Output of a DFT surrogate for materials that may not exist

ZrIr2 on CdS(000-1) / ML-r²SCAN with HSE06 band edges (remark: this method failed a lab check) / n-type barrier height: 0.33 eV
TiS contact on c-BN (001) / ML-r²SCAN with HSE06 band edges (remark: this method failed a lab check) / n-type barrier height: 3.22 eV
ScGe on InAlP2(001) / ML-r²SCAN with HSE06 band edges (remark: this method failed a lab check) / n-type barrier height: 0.87 eV
Cr3Ga contact on GaAs (110) / ML-r²SCAN with HSE06 band edges (remark: this method failed a lab check) / n-type barrier height: 0.52 eV
MoRh3 contact on α-Ga2O3 (0001) / ML-r²SCAN with HSE06 band edges (remark: this method failed a lab check) / n-type barrier height: 1.24 eV
Hf2Cu contact on In2AsP (001) / ML-r²SCAN with HSE06 band edges (remark: this method failed a lab check) / n-type barrier height: -0.12 eV
ZrZn on AlN(0001) / ML-r²SCAN with HSE06 band edges (remark: this method failed a lab check) / n-type barrier height: 2.58 eV
LaSi contact on InAs (100) / ML-r²SCAN with HSE06 band edges (remark: this method failed a lab check) / n-type barrier height: -0.68 eV
PdZn on SiGe(001) / ML-r²SCAN with HSE06 band edges (remark: this method failed a lab check) / n-type barrier height: 0.73 eV
Zr2Ag contact on CdZnTe2 (001) / ML-r²SCAN with HSE06 band edges (remark: this method failed a lab check) / n-type barrier height: 0.54 eV
YC2 contact on CdZnTe2 (001) / ML-r²SCAN with HSE06 band edges (remark: this method failed a lab check) / n-type barrier height: 0.23 eV
CoGa3 contact on Ge (111) / ML-r²SCAN with HSE06 band edges (remark: this method failed a lab check) / n-type barrier height: 0.61 eV
Cu2Sb on AlGaN2(0001) / ML-r²SCAN with HSE06 band edges (remark: this method failed a lab check) / n-type barrier height: 1.58 eV
RhSn2 contact on AlGaN2 (000-1) / ML-r²SCAN with HSE06 band edges (remark: this method failed a lab check) / n-type barrier height: 2.63 eV
V2C contact on Ga2AsSb (001) / ML-r²SCAN with HSE06 band edges (remark: this method failed a lab check) / n-type barrier height: 0.11 eV
PtGa2 on Si(110) / ML-r²SCAN with HSE06 band edges (remark: this method failed a lab check) / n-type barrier height: 0.71 eV
IrO2 contact on O-terminated diamond (111) / ML-r²SCAN with HSE06 band edges (remark: this method failed a lab check) / n-type barrier height: 3.71 eV
HfRh3 contact on InGaP2 (110) / ML-r²SCAN with HSE06 band edges (remark: this method failed a lab check) / n-type barrier height: 0.83 eV
Zr2Si on H-terminated diamond(111) / ML-r²SCAN with HSE06 band edges (remark: this method failed a lab check) / n-type barrier height: 4.31 eV
NbRh contact on 6H-SiC (000-1) / ML-r²SCAN with HSE06 band edges (remark: this method failed a lab check) / n-type barrier height: 1.04 eV
ZrPd3 contact on 3C-SiC (110) / ML-r²SCAN with HSE06 band edges (remark: this method failed a lab check) / n-type barrier height: 0.65 eV
Ta2AlC contact on Si (110) / ML-r²SCAN with HSE06 band edges (remark: this method failed a lab check) / n-type barrier height: 0.26 eV
Y3Ge5 contact on AlN (10-10) / ML-r²SCAN with HSE06 band edges (remark: this method failed a lab check) / n-type barrier height: 2.42 eV
La2Sb contact on GaN (000-1) / ML-r²SCAN with HSE06 band edges (remark: this method failed a lab check) / n-type barrier height: 0.98 eV
VIr contact on H-terminated diamond (111) / ML-r²SCAN with HSE06 band edges (remark: this method failed a lab check) / n-type barrier height: 4.44 eV
Mo3Si on SiGe(001) / ML-r²SCAN with HSE06 band edges (remark: this method failed a lab check) / n-type barrier height: 0.67 eV
Ti2Ga3 contact on AlN (10-10) / ML-r²SCAN with HSE06 band edges (remark: this method failed a lab check) / n-type barrier height: 2.46 eV
Mo3Si contact on SiGe (110) / ML-r²SCAN with HSE06 band edges (remark: this method failed a lab check) / n-type barrier height: 0.65 eV
V3Pd contact on InAs (100) / ML-r²SCAN with HSE06 band edges (remark: this method failed a lab check) / n-type barrier height: -0.31 eV
Mo3Ge contact on ZnO (000-1) / ML-r²SCAN with HSE06 band edges (remark: this method failed a lab check) / n-type barrier height: 0.05 eV
Ta2Si contact on SiGe (110) / ML-r²SCAN with HSE06 band edges (remark: this method failed a lab check) / n-type barrier height: 0.59 eV
LaSn3 contact on AlN (000-1) / ML-r²SCAN with HSE06 band edges (remark: this method failed a lab check) / n-type barrier height: 2.93 eV